Machine-learning estimates, not calculations

According to ML-predicted r2SCAN+rVV10, tetragonal CoPt (101)/tetragonal lanthanum oxychloride (001) (remark: this method failed a lab check: work of separation) has a W_sep of 0.5 J/m2.
According to ML-predicted r2SCAN+rVV10, trigonal silver subfluoride (01-11)/tetragonal FeNi (001) has a W_sep of 2.5 J/m2.
According to ML-predicted r2SCAN+rVV10, Bi(0001) on CoSi(001) (FeSi structure) (remark: this method has passed no lab check, and failed one on pairs that react) has a W_sep of 1 J/m2.
At the ML-predicted r2SCAN+rVV10 level, orthorhombic Ti9Se2 (010)/cubic aluminum arsenide (110) (remark: this method failed a lab check: work of separation) shows a W_sep of 1.3 J/m2.
According to ML-predicted r2SCAN+rVV10, Fm-3m Ac(100) on Im-3m W(110) has a W_sep of 2.8 J/m2.
At the ML-predicted r2SCAN+rVV10 level, anti-ThCr2Si2-type La2BiO2 (103)/rutile ruthenium dioxide (110) shows a W_sep of 2 J/m2.
At the ML-predicted r2SCAN+rVV10 level, cubic lanthanum monotelluride (100)/cubic FeNi3 (110) shows a W_sep of 2.2 J/m2.
According to ML-predicted r2SCAN+rVV10, P4/mbm Hf3Si2(110) on Pm-3m LaCd(111) has a W_sep of 2.9 J/m2.
At the ML-predicted r2SCAN+rVV10 level, X1-La2SiO5 (100)/rhombohedral barium hexafluorogermanate (10-10) shows a W_sep of 0.5 J/m2.
At the ML-predicted r2SCAN+rVV10 level, Pmmn Cu3Al(100) on I4/mcm W5Si3(110) shows a W_sep of 3.6 J/m2.
According to ML-predicted r2SCAN+rVV10, bcc niobium (100)/cubic ceria (111) (remark: this method failed a lab check: work of separation) has a W_sep of 3.1 J/m2.
At the ML-predicted r2SCAN+rVV10 level, α-V2C (110)/hexagonal palladium monotelluride (10-10) shows a W_sep of 3.5 J/m2.
According to ML-predicted r2SCAN+rVV10, rhombohedral MgPSe3 (0001)/tetragonal strontium tungstate (101) has a W_sep of 0.3 J/m2.
At the ML-predicted r2SCAN+rVV10 level, orthorhombic Pd2B (010)/wurtz-stannite copper zinc silicon sulfide (010) (remark: this method failed a lab check: work of separation) shows a W_sep of 1.1 J/m2.
At the ML-predicted r2SCAN+rVV10 level, cubic Pd3Sn (100)/cubic tantalum carbide (100) shows a W_sep of 2.9 J/m2.
According to ML-predicted r2SCAN+rVV10, rhombohedral nickel(II) sulfide (11-20)/tetragonal InGaP2 (100) [zincblende (110)] (remark: this method failed a lab check: work of separation) has a W_sep of 0.9 J/m2.